Surrogate-model predictions

| formula | symmetry | system | functional | result |
|---|---|---|---|---|
| monoclinic hafnium dioxide | P21/c, monoclinic | vacancy–As defect pair (Vac_Hf–As_O) | surrogate HSE06 | Eb (As_O^{+5} + Vac_Hf^{0} -> (As_O–Vac_Hf)^{+5}, > 0 is attractive) 6.92 eV |
| α-Al2O3 | R-3c | Ge on Al's site next to interstitial Cu | ML-HSE06 | Eb (neutral pair from neutral constituents, > 0 is attractive) 3.66 eV |
| wurtzite gallium(III) nitride | - | C–B defect pair (C_i–B_Ga) | surrogate HSE06 | Eb (Fermi level at the conduction band minimum, > 0 is attractive) 1.58 eV |
| wurtzite AlN | P63mc | C on Al's site next to interstitial Ni | ML-estimated HSE06 | Eb (Fermi level at the valence band maximum, > 0 is attractive) -0.15 eV |
| zinc-blende GaP | F-43m | Te on P's site next to W on Ga's site | surrogate HSE06 | Eb (Te_P^{+1} + W_Ga^{-1} -> (Te_P–W_Ga)^{0}, > 0 is attractive) 0.85 eV |
| monoclinic zirconium oxide | - | P–N defect pair (P_Zr–N_O) | estimated HSE06 | Eb (N_O^{-1} + P_Zr^{-1} -> (N_O–P_Zr)^{-2}, > 0 is attractive) 0.22 eV |
| α-calcium fluoride | - | Zr–Ge defect pair (Zr_Ca–Ge_Ca) | ML-HSE06 | Eb (Ge_Ca^{0} + Zr_Ca^{+2} -> (Ge_Ca–Zr_Ca)^{+2}, > 0 is attractive) 0.52 eV |
| ordered Hf0.5Zr0.5O2 | Pc, monoclinic | Ca–As defect pair (Ca_Zr–As_Hf), ordered arrangement of the alloy atoms | surrogate HSE06 | Eb (neutral pair from neutral constituents, > 0 is attractive) 3.04 eV |